Approximate values from a learned model for known or invented materials (not simulated directly).

We ran ML-HSE06 on the (01-1) surface of Al2Nb3O8 (P-1) (from the bulk band edges) and found that its ionization potential (IP) is 4.8 eV.
When monoclinic KNaHfS3 (C2/m) is calculated with ML-r2SCAN (remark: without LO-TO splitting), the maximum zone-center phonon frequency (no LO-TO splitting) is 330 cm^-1.
We ran ML-r2SCAN+rVV10 with HSE06 band edges on N on Te's site in Mg2ZnTe3 (Cc) (remark: further charges may be stable) and found that its (−1/0) thermodynamic transition level above the valence band edge is 0.2 eV.
We ran ML-r2SCAN+rVV10 on orthorhombic K4Na2Sr2Br5F5 (Immm) and found that its hole effective mass mp* is 4 m_e.